The ML-estimated lattice thermal conductivity of Pb0.94Sn0.06S, for what it's worth, is 1.84 W/(m K).
The ML-estimated lattice thermal conductivity of Ga3TmLa, for what it's worth, is 3.73 W/(m K).
The ML-estimated lattice thermal conductivity of I3Sb2ScSe3, for what it's worth, is 0.71 W/(m K).
The ML-estimated lattice thermal conductivity of GdHg3P3, for what it's worth, is 0.368 W/(m K).
The ML-estimated lattice thermal conductivity of Cu13Sr, for what it's worth, is 3.20 W/(m K).
The ML-estimated lattice thermal conductivity of Be4RbP3, for what it's worth, is 5.8 W/(m K).